Surrogate-model predictions

With surrogate HSE06, we obtain for Te on the Si sublattice and Fe at an interstitial site on neighbouring sites in Si-I a binding energy for E_F pinned at the conduction band's bottom of 0.43 eV.

Calculations on C on O's site next to W on La's site in hexagonal La2O3 with ML-predicted HSE06 yield a binding energy, neutral complex from neutral partners of 3.25 eV.

Calculations on the 1NN complex of the Sb_Si substitutional defect with the Br-on-Si substitution in zinc-blende SiGe (an ordered alloy) with estimated HSE06 yield a reaction energy gain for Br_Si(0) + Sb_Si(+1) → Br_Si–Sb_Si(+1) of 0.16 eV.

Calculations on Ti replacing an Al atom beside a Sn atom occupying an Al site in sapphire (Al2O3) with estimated HSE06 yield a binding energy (attraction positive) for Sn_Al(+1) + Ti_Al(+1) → Sn_Al–Ti_Al(+2) of -0.4 eV.

With ML-predicted HSE06, we obtain for a single Cd atom replacing Ga paired with Zn on the Ga sublattice at nearest-neighbour distance in wurtzite GaN a binding energy when E_F lies at the valence band's top of 0.43 eV.

With ML-estimated HSE06, we obtain for the Ni_Hf-Sn_Hf pair in monoclinic HfO2 an energy released by the reaction Ni_Hf(+1) + Sn_Hf(0) → Ni_Hf–Sn_Hf(+1) of 0.1 eV.

With surrogate HSE06, we obtain for hafnium substituting for indium paired with phosphorus substituting for oxygen in bixbyite In2O3 a binding energy for E_F pinned at the conduction band's bottom of 0.28 eV.

With ML-predicted HSE06, we obtain for one N atom in place of a host O atom paired with an extra Na atom between lattice sites at nearest-neighbour distance in ceria (CeO2) a binding energy (positive if they attract) (N_O(+3) + Na_i(+1) → N_O–Na_i(+4)) of -0.14 eV.

Calculations on a nearest-neighbor pair of a Co interstitial and I on the O site in beta-Ga2O3 with ML-HSE06 yield an energy gain upon I_O(+1) + Co_i(+1) → I_O–Co_i(+2) of -0.45 eV.

With estimated HSE06, we obtain for the S_As-W_Ga complex in CuAu-I ordered InGaAs2 (P-4m2) (an ordered alloy) a binding energy for E_F pinned at the conduction band's bottom of 0.07 eV.

With surrogate HSE06, we obtain for the La_Zn substitutional defect and Ge substituting for Zn side by side in wurtzite ZnO a binding energy with the Fermi level at the valence band's top of -0.77 eV.

With ML-HSE06, we obtain for As at a Si site next to interstitial Be in 4H-SiC a charge-neutral pair binding energy of 0.23 eV.

With ML-estimated HSE06, we obtain for the nearest-neighbour configuration of In on the Si sublattice and one H atom in an interstitial position in β-Si3N4 a binding energy (positive if they attract) (between neutral defects) of 4.52 eV.

With ML-estimated HSE06, we obtain for a nearest-neighbor pair of As substituting for N and substitutional As on the N sublattice in wurtzite AlN a binding energy (attraction positive) for As_N(0) + As_N(+1) → As_N–As_N(+1) of 0.76 eV.

With ML-HSE06, we obtain for As occupying one Ti site adjacent to La substituting for Ti in rutile TiO2 (P42/mnm) an energy lowering upon pairing, As_Ti(+1) + La_Ti(+1) → As_Ti–La_Ti(+2) of 0.34 eV.

Calculations on the nearest-neighbour pair of substitutional Sn on the Y site and substitutional Hf on the Y site in bixbyite Y2O3 with ML-predicted HSE06 yield a charge-neutral pair binding energy of 2.19 eV.